Calculated results with some random noise added

Crystal & System & Theory & Remark & Result \\
\hline
monoclinic HfO2 & Sc-on-Hf substitution next to the Sc_Hf substitutional defect & approximate HSE06 & the host may rearrange around Sc_Hf–Sc_Hf(+1) & position of the +1/0 level above the VBM 0.46 eV \\
4H-SiC & S on the C sublattice next to interstitial O & approximate HSE06 & - & complex binding energy with E_F at the conduction band's bottom 1.17 eV \\
wurtzite GaN & F replacing a N atom paired with S replacing a N atom & approximate HSE06 & - & pair binding energy for a Fermi level at mid-gap -1.08 eV \\